* P-4m2 HgCdTe2(100) [zincblende (110)] on Cmc21 SrBi2Ta2O9(100), fit 2: ML-r²SCAN+rVV10 with HSE06 band edges valence-band offset (HgCdTe₂ minus SrBi₂Ta₂O₉) 2.69 eV